| Formula | Space group | Theory | Electron effective mass [electron masses] |
|---|---|---|---|
| Y<sub>3</sub>NTe<sub>3</sub> | P2<sub>1</sub>/c | ML-r2SCAN | 1.26 |
| InO<sub>3</sub> | Pnma | ML-r2SCAN+rVV10 | 3.5 |
| SrBiVO<sub>5</sub> | Pbca | ML-r2SCAN | 4.4 |
| C17H15IO2Re | Pna21 | ML-r2SCAN+rVV10 | 11.9 |
| Cd2NbO3(PO4) | Cm | ML-r2SCAN | 1.41 |
| Ba8Sr8In16Se35S5 | P-1 | ML-r2SCAN | 0.30 |
| La<sub>3</sub>TeO<sub>6</sub>Cl<sub>3</sub> | R3 | ML-r2SCAN | 1.71 |
| Nb<sub>3</sub>SI<sub>7</sub> | P6<sub>3</sub>mc | ML-r2SCAN+rVV10 | 1.92 |
| RbAg<sub>2</sub>NbS<sub>4</sub> | I222 | ML-r2SCAN+rVV10, without spin-orbit coupling, over all directions | 1.33 |
| Sr<sub>4</sub>Pd<sub>2</sub>PtS<sub>10</sub> | P2<sub>1</sub>/c | ML-r2SCAN | 1.40 |
| Sr<sub>4</sub>SnAs<sub>4</sub> | P-43n | ML-r2SCAN+rVV10 | 0.82 |
| C2H4N3O4PZn | Pca21 | ML-r2SCAN+rVV10 | 7.2 |
| CdZn<sub>3</sub>Be<sub>4</sub>Se<sub>8</sub> | P-42m | ML-r2SCAN | 0.227 |
| Ba2SeO5 | C2/m | ML-r2SCAN | 0.66 |
| Ag<sub>2</sub>Cr<sub>3</sub>NbS<sub>8</sub> | C2 | ML-r2SCAN | 0.82 |
| As14H36Cd2Cl8N6 | P-1 | ML-r2SCAN+rVV10 | 1.20 |